The ML-estimated room-temperature resistivity of TeMo equals 260 μΩ cm. The ML-estimated room-temperature resistivity of Ga₂W₂C equals 20.0 μΩ cm.